Estimates, from a fitted model

# ML-estimated band gap [eV]; ML-estimated formation enthalpy [eV atom⁻¹]; ML-estimated atomic volume [Å³]; ML-estimated static dielectric constant
K<sub>2</sub>Si<sub>2</sub>Te<sub>5</sub> | 1.75, -0.59, 34.9, 9.4
BaTl2SnSe4 | 1.51, -0.9, 30.4, 19.5
Ti<sub>4</sub>H<sub>19</sub>Ag<sub>19</sub>Hg<sub>7</sub>N<sub>4</sub>Se<sub>19</sub> | 1.26, -0.24, 18.00, 19.2
InSn0.01Ge0.99Te | 0.67, -0.26, 29.8, 14.1
Cs<sub>3</sub>HgCd<sub>5</sub>Sb<sub>3</sub>S<sub>15</sub> | 2.43, -0.69, 28.0, 11.6
Nb<sub>6</sub>FeBi<sub>3</sub>O<sub>25</sub> | 2.28, -2.1, 13.85, 27.4
GeSb | 0.63, -0.02, 26.3, 20.5
Li<sub>2</sub>SiH<sub>6</sub> | 4.54, -0.15, 8.44, 9.0